Machine-learning estimates, not calculations

beta-gallium oxide, Ti$_{\mathrm{Ga}}$-K$_{\mathrm{Ga}}$ complex by surrogate HSE06 => pairing energy (> 0 is attractive) for Fermi level at the conduction band minimum 0.5 eV
diamond (carbon), Cu$_{\mathrm{i}}$-Sc$_{\mathrm{C}}$ complex by estimated HSE06 => pairing energy (> 0 is attractive) for (Sc$_{\mathrm{C}}$-Cu$_{\mathrm{i}}$) (q = -1) formed from Sc$_{\mathrm{C}}$ (q = -1) + Cu$_{\mathrm{i}}$ (q = 0) 1 eV
quartz (silica) (space group P3$_{2}$21, no. 154), Nb$_{\mathrm{Si}}$-C$_{\mathrm{O}}$ complex by ML-predicted HSE06 => pairing energy (> 0 is attractive) for (C$_{\mathrm{O}}$-Nb$_{\mathrm{Si}}$) (q = +2) formed from C$_{\mathrm{O}}$ (q = +1) + Nb$_{\mathrm{Si}}$ (q = +1) 0.31 eV
HfZrO4 (space group Pc), In on Hf's site next to Zn on Zr's site, an ordered alloy by ML-predicted HSE06 => pairing energy (> 0 is attractive) for (In$_{\mathrm{Hf}}$-Zn$_{\mathrm{Zr}}$) (q = +1) formed from In$_{\mathrm{Hf}}$ (q = 0) + Zn$_{\mathrm{Zr}}$ (q = +1) 0.75 eV
alpha-alumina (space group R$\bar{3}$c, no. 167), P$_{\mathrm{Al}}$-Li$_{\mathrm{Al}}$ complex by surrogate HSE06 => pairing energy (> 0 is attractive) for (Li$_{\mathrm{Al}}$-P$_{\mathrm{Al}}$) (q = +1) formed from Li$_{\mathrm{Al}}$ (q = -1) + P$_{\mathrm{Al}}$ (q = +2) 1.49 eV
zircon (ZrSiO$_{4}$), V$_{\mathrm{O}}$-Ag$_{\mathrm{Si}}$ complex by ML-estimated HSE06 => pairing energy (> 0 is attractive) for (Ag$_{\mathrm{Si}}$-V$_{\mathrm{O}}$) (q = -1) formed from Ag$_{\mathrm{Si}}$ (q = -3) + V$_{\mathrm{O}}$ (q = +2) 4.53 eV
h-BN (space group P63/mmc), C on N's site next to Sb on B's site by ML-estimated HSE06 => pairing energy (> 0 is attractive) for Fermi level at the valence band maximum 1.15 eV
wurtzite GaN (space group P63mc), interstitial F next to interstitial N by estimated HSE06 => pairing energy (> 0 is attractive) for (F$_{\mathrm{i}}$-N$_{\mathrm{i}}$) (q = -1) formed from F$_{\mathrm{i}}$ (q = -1) + N$_{\mathrm{i}}$ (q = 0) 0.58 eV
zinc-blende SiGe (space group F-43m), Cd on Ge's site next to Sn on Ge's site, an ordered alloy by ML-HSE06 => pairing energy (> 0 is attractive) for (Cd$_{\mathrm{Ge}}$-Sn$_{\mathrm{Ge}}$) (q = -1) formed from Cd$_{\mathrm{Ge}}$ (q = -1) + Sn$_{\mathrm{Ge}}$ (q = 0) 0.09 eV
zinc-blende GaP (space group F-43m), Si on Ga's site next to interstitial Na by ML-HSE06 => pairing energy (> 0 is attractive) for (Si$_{\mathrm{Ga}}$-Na$_{\mathrm{i}}$) (q = +2) formed from Si$_{\mathrm{Ga}}$ (q = +1) + Na$_{\mathrm{i}}$ (q = +1) -0.41 eV
cubic Sc2O3 (space group Ia-3), Ge on Sc's site next to N on O's site by ML-predicted HSE06 => pairing energy (> 0 is attractive) for (Ge$_{\mathrm{Sc}}$-N$_{\mathrm{O}}$) (q = +5) formed from Ge$_{\mathrm{Sc}}$ (q = +1) + N$_{\mathrm{O}}$ (q = +4) -0.29 eV
rhombohedral LaAlO3 (space group R-3c), Mg on Al's site next to interstitial Na by estimated HSE06 => pairing energy (> 0 is attractive) for neutral pair from neutral constituents 5.33 eV
hafnon (hafnium silicate), V$_{\mathrm{O}}$-Mg$_{\mathrm{Si}}$ complex by ML-estimated HSE06 => pairing energy (> 0 is attractive) for (Mg$_{\mathrm{Si}}$-V$_{\mathrm{O}}$) (q = +2) formed from Mg$_{\mathrm{Si}}$ (q = 0) + V$_{\mathrm{O}}$ (q = +2) 1.96 eV
silicon (Si), vanadium in an interstitial position paired with a lattice vacancy by surrogate HSE06 => pairing energy (> 0 is attractive) for (V$_{\mathrm{Si}}$-vanadium$_{\mathrm{i}}$) (q = -1) formed from V$_{\mathrm{Si}}$ (q = -1) + vanadium$_{\mathrm{i}}$ (q = 0) 3.01 eV
2H-tungsten diselenide, C$_{\mathrm{i}}$-Re$_{\mathrm{W}}$ complex by ML-predicted HSE06 => pairing energy (> 0 is attractive) for (Re$_{\mathrm{W}}$-C$_{\mathrm{i}}$) (q = -1) formed from Re$_{\mathrm{W}}$ (q = 0) + C$_{\mathrm{i}}$ (q = -1) 0.9 eV
indium phosphide (InP), Mn$_{\mathrm{i}}$-Sc$_{\mathrm{In}}$ complex by estimated HSE06 => pairing energy (> 0 is attractive) for neutral pair from neutral constituents 0.17 eV
4H-silicon carbide (space group P6$_{3}$mc, no. 186), P$_{\mathrm{C}}$-Ag$_{\mathrm{Si}}$ complex by ML-HSE06 => pairing energy (> 0 is attractive) for (Ag$_{\mathrm{Si}}$-P$_{\mathrm{C}}$) (q = 0) formed from Ag$_{\mathrm{Si}}$ (q = -1) + P$_{\mathrm{C}}$ (q = +1) 0.95 eV
monoclinic hafnium oxide (space group P2$_{1}$/c, no. 14), K$_{\mathrm{i}}$-Lu$_{\mathrm{Hf}}$ complex by ML-HSE06 => pairing energy (> 0 is attractive) for neutral pair from neutral constituents 5.43 eV
germanium (Ge), Si$_{\mathrm{Ge}}$-Au$_{\mathrm{Ge}}$ complex by ML-predicted HSE06 => pairing energy (> 0 is attractive) for (Au$_{\mathrm{Ge}}$-Si$_{\mathrm{Ge}}$) (q = -1) formed from Au$_{\mathrm{Ge}}$ (q = -1) + Si$_{\mathrm{Ge}}$ (q = 0) -0.02 eV
cubic zinc sulfide, Li$_{\mathrm{i}}$-H$_{\mathrm{i}}$ complex by ML-HSE06 => pairing energy (> 0 is attractive) for (H$_{\mathrm{i}}$-Li$_{\mathrm{i}}$) (q = +2) formed from H$_{\mathrm{i}}$ (q = +1) + Li$_{\mathrm{i}}$ (q = +1) -0.26 eV
aluminum arsenide (AlAs), Mo$_{\mathrm{Al}}$-Be$_{\mathrm{Al}}$ complex by surrogate HSE06 => pairing energy (> 0 is attractive) for neutral pair from neutral constituents 1.61 eV
wurtzite AlN (space group P63mc), B on Al's site next to O on N's site by ML-HSE06 => pairing energy (> 0 is attractive) for (B$_{\mathrm{Al}}$-O$_{\mathrm{N}}$) (q = -1) formed from B$_{\mathrm{Al}}$ (q = 0) + O$_{\mathrm{N}}$ (q = -1) 0.9 eV
cubic Y2O3 (space group Ia-3), Al on Y's site next to Mn on Y's site by ML-HSE06 => pairing energy (> 0 is attractive) for Fermi level at the conduction band minimum 0.04 eV
magnesium oxide (MgO), Sc$_{\mathrm{Mg}}$-Be$_{\mathrm{Mg}}$ complex by estimated HSE06 => pairing energy (> 0 is attractive) for (Be$_{\mathrm{Mg}}$-Sc$_{\mathrm{Mg}}$) (q = +2) formed from Be$_{\mathrm{Mg}}$ (q = +1) + Sc$_{\mathrm{Mg}}$ (q = +1) -0.16 eV
bixbyite In2O3 (space group Ia-3), Br on O's site next to Hf on In's site by ML-estimated HSE06 => pairing energy (> 0 is attractive) for (Br$_{\mathrm{O}}$-Hf$_{\mathrm{In}}$) (q = +2) formed from Br$_{\mathrm{O}}$ (q = +1) + Hf$_{\mathrm{In}}$ (q = +1) -0.55 eV
zinc selenide (ZnSe), O$_{\mathrm{i}}$-Y$_{\mathrm{Zn}}$ complex by estimated HSE06 => pairing energy (> 0 is attractive) for neutral pair from neutral constituents 0.33 eV
rutile SnO2 (space group P42/mnm), As on O's site next to Cl on O's site by ML-HSE06 => pairing energy (> 0 is attractive) for (As$_{\mathrm{O}}$-Cl$_{\mathrm{O}}$) (q = +1) formed from As$_{\mathrm{O}}$ (q = 0) + Cl$_{\mathrm{O}}$ (q = +1) 0.38 eV
baddeleyite (zirconia), Cu$_{\mathrm{i}}$-Hf$_{\mathrm{Zr}}$ complex by ML-HSE06 => pairing energy (> 0 is attractive) for Fermi level at the conduction band minimum 0.11 eV
anatase titanium dioxide (space group I4$_{1}$/amd, no. 141), V$_{\mathrm{Ti}}$-Na$_{\mathrm{Ti}}$ complex by surrogate HSE06 => pairing energy (> 0 is attractive) for (Na$_{\mathrm{Ti}}$-V$_{\mathrm{Ti}}$) (q = 0) formed from Na$_{\mathrm{Ti}}$ (q = 0) + V$_{\mathrm{Ti}}$ (q = 0) 1.21 eV
A-lanthanum oxide, Mn$_{\mathrm{La}}$-Ge$_{\mathrm{La}}$ complex by ML-estimated HSE06 => pairing energy (> 0 is attractive) for (Ge$_{\mathrm{La}}$-Mn$_{\mathrm{La}}$) (q = -3) formed from Ge$_{\mathrm{La}}$ (q = -1) + Mn$_{\mathrm{La}}$ (q = -2) 0.31 eV
wurtzite ZnO (space group P63mc), K on Zn's site next to Nb on Zn's site by ML-HSE06 => pairing energy (> 0 is attractive) for Fermi level at the conduction band minimum 0.52 eV